Rough figures, taken from calculations and perturbed at random.

The table lists the approximate HSE06 maximum E_saddle among steps that move the dopant for Sb migration by the vacancy mechanism in AlAs (F-43m, zinc-blende, on As's site, paired with a vacancy of As, charge -1) as 2.36 eV.
The entry for V(Mg)-mediated Ga(Mg) diffusion in cubic MgO (Fm-3m, rock-salt, -1 charge state) records the approximate r2SCAN maximum E_saddle among steps that move the dopant as about 2.06 eV.
In this work, the maximum E_saddle among steps that move the dopant for V(Si)-mediated O(Si) diffusion in hexagonal SiC (P6_3mc, 4H, neutral, unpaired electrons: 2) (remark: In r2SCAN the search met a form with two or more host atoms on other elements' sites, 5.6 eV under the path's top; The r2SCAN search in 96 sites also met a path whose top is at only about 6.6 eV; If the spin changes on the way, to 0 unpaired electrons, the barrier in r2SCAN could be as low as 5.44 eV; If the spin changes on the way, to 0 unpaired electrons, the barrier in HSE06 could be as low as 5.82 eV, or lower if opposite spins part; In r2SCAN, in the smaller cell, this record's own spin lies at only 6.23 eV at the highest saddle of the path with 0 unpaired electrons) at the approximate HSE06 level is 7.34 eV.
Modelling V(Zn)-mediated Al(Zn) diffusion in cubic ZnS (F-43m, zinc-blende, -1 charge state) with approximate HSE06, one finds that the maximum E_saddle among steps that move the dopant is about 1.60 eV.
